| Formula | Symmetry | Case | Method | Remark | Result |
|---|---|---|---|---|---|
| K14Nb3Se7O7F43 | Cmm2 | - | ML-r2SCAN | - | mean electron mass 32 m_e |
| ThPtSi3 | I4mm | (100) surface | ML-r2SCAN | - | surface energy 1.10 J/m2 |
| CuN | Pnma | - | ML-r2SCAN, quasi-harmonic to first order | - | mean linear thermal expansion at 300 K by r2SCAN 10.9 10⁻⁶/K |
| I4/mcm CoSn2(110) on R-3m Sb2Te2Se(0001) | - | - | ML-r2SCAN+rVV10 with HSE06 band edges | this method failed a lab check | electron barrier -0.15 eV |
| Hf24ZrGe7O64 | P-42m | point defect Va_Ge (q = 0), Ge-rich | ML-r2SCAN | - | defect formation energy 9.35 eV |
| Fm-3m NaBr(100) on P-42_1m BaSe3(100) | - | - | ML-r2SCAN+rVV10 with HSE06 band edges | - | valence offset (film less substrate) -1.56 eV |
| KRb3NaZn2F9 | P-3m1 | - | ML-r2SCAN | - | mean electron mass 0.53 m_e |
| Si0.55Ca0.45O1.55 glass | - | - | ML-r2SCAN | a learned potential made the glass | static dielectric constant 8.2 |
| Mo in Ni at 550 K | - | - | ML-r2SCAN | - | free energy of segregation to grain boundaries -0.28 eV |
| amorphous As8Ga3S89 | - | - | an ML model of a learned potential | - | density 2.22 g/cm³ |
| Li3SrCuS3 | R3m | - | ML-r2SCAN | - | bulk modulus 54 GPa |
| Hf9Pd8Sn7 | F-43m | - | ML-r2SCAN | - | shear modulus 56 GPa |
| SrSnO3/PbHfO3 interface on a (001) KTaO3 substrate | - | - | an ML model of a dielectric-dependent hybrid + SOC | this method failed a lab check | hole barrier from the first layer into the second -1.42 eV |
| a-Nb0.6Mn0.4O1.4N0.6/GaN gate stack | - | - | ML-r2SCAN with hybrid band edges | a learned potential made the glass; this method failed a lab check | electron barrier 0.39 eV |
| Ti4P3 on GaN(10-10) | - | - | ML-r2SCAN | - | interface energy 0.99 J/m² |
| FrFe2Cl7 | C2/c | - | ML-r2SCAN+U+rVV10 | - | mean electron mass 34 m_e |
| AgHg2InSe4 | I-4 | - | ML-r2SCAN+rVV10 | - | energy of formation -0.36 eV/atom |
| HfAuRhPt | I-4m2 | - | ML-r2SCAN | - | plasma frequency 4.78 eV |
| TaRh3 | Pm-3m | - | ML-r2SCAN | - | predicted band gap 0.00 eV |
| Pm-3m MgAu(110) on Cmcm Sr2Ta2O7(010) | - | - | ML-r2SCAN+rVV10 | this method failed a lab check | work of separation 0.89 J/m² |
| ordered Mg0.5Hg0.5MnAg2Cl6 | R3 | - | ML-r2SCAN+U | - | energy of formation -1.17 eV/atom |
| CoSi2/c-BN(001) Schottky junction | - | - | ML-r2SCAN | - | interface energy 3.69 J/m² |
| Li2Ni3SiO6 | C2/m | point defect La_O, in the growth that favours it most | ML-r2SCAN with HSE06 band edges | further charges may be stable | formation energy with Fermi level in mid gap 7.48 eV |
| F-43m BAs(111)B/R-3m Bi2Te2Se(0001) interface | - | - | ML-r2SCAN+rVV10 | this method failed a lab check | work of separation 0.41 J/m² |